Estimated by a model fitted to DFT

According to ML-estimated r2SCAN+rVV10, an IrO2 (100) [P42/mnm]/AuZn (100) [Pm-3m] stack has a work of interfacial separation of 3 J/m2.

According to ML-estimated r2SCAN+rVV10, a PbSe (110) [Fm-3m]/SnTe (100) [Fm-3m] stack has a work of interfacial separation of 0.4 J/m2.

According to ML-estimated r2SCAN+rVV10, a NbIr (100) [P4/mmm]/TaAs (103) [I41md] stack has a work of interfacial separation of 3.6 J/m2.

At the ML-estimated r2SCAN+rVV10 level, a RuS2 (100) [Pa-3]/CaCN2 (11-20) [R-3m] stack shows a work of interfacial separation of 0.7 J/m2.

At the ML-estimated r2SCAN+rVV10 level, a SrGa4 (103) [I4/mmm]/ZrB2 (11-20) [P6/mmm] stack shows a work of interfacial separation of 2.5 J/m2.

According to ML-estimated r2SCAN+rVV10, a LaB6 (111) [Pm-3m]/Mg2GeO4 (111) [Fd-3m] stack (remark: this method failed a lab check: work of separation) has a work of interfacial separation of 1.9 J/m2.

At the ML-estimated r2SCAN+rVV10 level, a RbN3 (001) [I4/mcm]/Li2Se (110) [Fm-3m] stack shows a work of interfacial separation of 0.6 J/m2.

According to ML-estimated r2SCAN+rVV10, P63/mmc RhTe(10-10) on P6/mmm SrPd5(10-10) has a work of interfacial separation of 2.1 J/m2.

According to ML-estimated r2SCAN+rVV10, P63/mmc Ti2AlN(0001) on Pnma Cr3C(010) has a work of interfacial separation of 5.9 J/m2.

At the ML-estimated r2SCAN+rVV10 level, a Rb2S (110) [Fm-3m]/CaSnO3 (001) [Pnma] stack shows a work of interfacial separation of 0.9 J/m2.

According to ML-estimated r2SCAN+rVV10, a MgSiAs2 (110) [I-42d]/AgInS2 (110) [I-42d] stack has a work of interfacial separation of 0.8 J/m2.

At the ML-estimated r2SCAN+rVV10 level, a MnPt (101) [P4/mmm]/YSi (010) [Cmcm] stack shows a work of interfacial separation of 2.4 J/m2.

At the ML-estimated r2SCAN+rVV10 level, an Au (111) [Fm-3m]/Cu2ZnGeS4 (103) [I-42m] stack (remark: this method failed a lab check: work of separation) shows a work of interfacial separation of 0.9 J/m2.

According to ML-estimated r2SCAN+rVV10, a V3Si (100) [Pm-3n]/Ir3Si (001) [I4/mcm] stack has a work of interfacial separation of 5.8 J/m2.

At the ML-estimated r2SCAN+rVV10 level, a W (111) [Im-3m]/TiC (100) [Fm-3m] stack shows a work of interfacial separation of 3.4 J/m2.

According to ML-estimated r2SCAN+rVV10, a NdPt2 (100) [Fd-3m]/SnSe2 (0001) [P-3m1] stack (remark: this method failed a lab check: work of separation) has a work of interfacial separation of 2 J/m2.

At the ML-estimated r2SCAN+rVV10 level, an YPt2 (111) [Fd-3m]/BaI2 (001) [Pnma] stack (remark: this method failed a lab check: work of separation) shows a work of interfacial separation of 0.9 J/m2.

At the ML-estimated r2SCAN+rVV10 level, Fd-3m ScNi2(111) on P4/mmm NbIr(100) shows a work of interfacial separation of 4.6 J/m2.

According to ML-estimated r2SCAN+rVV10, a HfN (100) [Fm-3m]/Cu3Al (001) [Pmmn] stack has a work of interfacial separation of 2.3 J/m2.

At the ML-estimated r2SCAN+rVV10 level, Pnma BaCu2Se2(101) on P-3m1 CaMg2Bi2(0001) shows a work of interfacial separation of 0.7 J/m2.

According to ML-estimated r2SCAN+rVV10, a LuRh2 (111) [Fd-3m]/Ti (0001) [P63/mmc] stack has a work of interfacial separation of 5.9 J/m2.

At the ML-estimated r2SCAN+rVV10 level, a NaCl (110) [Fm-3m]/HfGeTe4 (010) [Cmc21] stack shows a work of interfacial separation of 0.2 J/m2.

At the ML-estimated r2SCAN+rVV10 level, Fd-3m Si(100) on Cmc21 HfGeTe4(010) shows a work of interfacial separation of 1 J/m2.

According to ML-estimated r2SCAN+rVV10, a V6Si5 (110) [Ibam]/SnSb2Te4 (0001) [R-3m] stack (remark: this method failed a lab check: work of separation) has a work of interfacial separation of 1.7 J/m2.

According to ML-estimated r2SCAN+rVV10, a Ti3InN (111) [Pm-3m]/Pd (110) [Fm-3m] stack has a work of interfacial separation of 4.6 J/m2.

According to ML-estimated r2SCAN+rVV10, a K (110)/Al-terminated Ti2AlC (0001) stack (remark: this method has passed no lab check, and failed one on pairs that react) has a work of separation (WoS) of 0.7 J/m2.

According to ML-estimated r2SCAN+rVV10, Pmmn CuTe(001) on P-6m2 NbN(10-10) has a work of interfacial separation of 0.4 J/m2.

According to ML-estimated r2SCAN+rVV10, a MgB2 (10-10) [P6/mmm]/LaOS (201) [Cmce] stack (remark: this method failed a lab check: work of separation) has a work of interfacial separation of 1.8 J/m2.

At the ML-estimated r2SCAN+rVV10 level, a MnAl (001) [P4/mmm]/SrMg2Bi2 (10-11) [P-3m1] stack (remark: this method failed a lab check: work of separation) shows a work of interfacial separation of 1.1 J/m2.

According to ML-estimated r2SCAN+rVV10, a Ho (0001) [P63/mmc]/SrS2 (001) [I4/mcm] stack (remark: this method failed a lab check: work of separation) has a work of interfacial separation of 3 J/m2.

At the ML-estimated r2SCAN+rVV10 level, a BaPd (010) [Cmcm]/MnGa (001) [P4/mmm] stack shows a work of interfacial separation of 1.6 J/m2.

At the ML-estimated r2SCAN+rVV10 level, a Ho (10-11) [P63/mmc]/ScN (100) [Fm-3m] stack (remark: this method failed a lab check: work of separation) shows a work of interfacial separation of 1.9 J/m2.